Machine-learning estimates, not calculations

| Formula | Space group | System | Functional | Remark | Result |
|---|---|---|---|---|---|
| 4H-SiC | - | substitutional Pd on the C sublattice beside Al on the Si site | surrogate HSE06 | shallow levels aren't counted | transition level above valence band (-1/-2) 2.58 eV |
| alpha-Al2O3 | R-3c | Sr_Al-Li_i pair | surrogate HSE06 | shallow levels aren't counted | ε(+2/+1) referenced to the valence band edge 0.52 eV |